# Learned estimates of DFT results for real and hypothetical materials (not first-principles results)

[ML-DFT-r2SCAN] monoclinic SrWN₃ (C2/m, monoclinic): universal anisotropy = 1.29